All values below are estimates from a machine-learned model of what the named method would give, not calculations or measurements. Some random noise has been added.

With ML-r2SCAN, the work of separation (relaxed separated slabs minus the joined interface, per unit area, with the impurity on its preferred side) for CuAl2-type W2B(101) coated with AgMg(110), with an amount of S equivalent to 1/3 ML at the boundary (remark: not checked against measurements) is about 1.29 J/m2.
For the work of separation for the Ag(001)/Sr-ended orthorhombic perovskite-type SrHfO3(010) junction incorporating Cl at a dose of 7.5e14 cm^-2 (remark: this method failed a lab check: a work of adhesion's change between two substrates), the ML-r2SCAN+rVV10 value is 1.13 J/m².
The film-substrate work of separation (including relaxation, with the impurity remaining on the surface where it is more stable) obtained with ML-r2SCAN+rVV10 for an overlayer of Au(001) on ζ-Fe2N-type W2C(101) with H at 0.50 monolayer coverage at the buried interface (remark: this method has passed no lab check, and failed one on pairs that react) is 2.20 J/m².
Density functional theory with ML-r2SCAN+rVV10 puts the relaxed work of adhesion for Pt(001) in contact with HfSiO4(100) (zircon structure) across an interface containing B at a dose of 1.3e15 cm^-2 (remark: this method failed a lab check: a work of adhesion's change between two substrates) at 1.3 J/m².
The ML-r2SCAN+rVV10 data give the relaxed separation work for CuAu(101) on Cu2O(111) (cuprite structure) with H at 6.5 atoms per nm² trapped beneath the film (remark: this method failed a lab check: a work of adhesion's change between two substrates) as about 1.2 J/m2.
When Ag(111) in contact with α-MoB-type WB(112) across an interface containing an amount of Cl equivalent to 0.31 ML (remark: this method has passed no lab check, and failed one on pairs that react) is treated with ML-r2SCAN+rVV10, the relaxed work of adhesion is 0.86 J/m2.
Turning to TiN(001) on anti-CdI2-type Ta2C(01-11) with S at 2.9 atoms per nm² between them (remark: this method has passed no lab check, and failed one on pairs that react), the ML-r2SCAN+rVV10 relaxed separation work (lower of the values for leaving the impurity on the film or on the substrate) amounts to 0.6 J/m².
ML-r2SCAN puts the work of separation (relaxed, with the impurity staying on whichever surface gives the lower energy) for NiAl(110) deposited over 7.8 Mn atoms per square nanometre on α-MoB-type WB(112) (remark: not checked against measurements) at 3.35 J/m².
